Estimates, from a fitted model

The ML-estimated band-gap energy of Al0.36Sb1.64Te0.3 (room temperature) is 0.73 eV.